Sr2Ir2Ga (Immm, orthorhombic) | ML-DFT (r2SCAN) | volume-normalised absorption cross-section of a small spherical particle in water over 700–1350 nm 6.4 μm²/μm³